{"compound": "AsV3O9", "space_group": "P-1, triclinic", "method": "ML-r²SCAN", "minimum lattice thermal conductivity [W/mK]": 0.697}
{"compound": "Nb-Ni-Ag compound Nb2NiAg", "space_group": "Fm-3m, cubic", "method": "ML-r²SCAN", "elastic tensor component C44 [GPa]": 69.0}